Machine-learning estimates (not first-principles results).

## Y3TaB7 in Cmcm
ML-r²SCAN results
mean imaginary dielectric constant ε₂ due to interband transitions at wavelengths of 800 to 2500 nm: 24.0